ML-HSE06 with spin–orbit coupling predicts that the junction between SiGe (Ge fraction 0.09375) and Al0.9375Ga0.0625As0.9375Sb0.0625 (substrate: Si(110)) (remark: this method failed a lab check) has an E_c(Al0.9375Ga0.0625As0.9375Sb0.0625) - E_c(Si0.90625Ge0.09375) of -0.08 eV.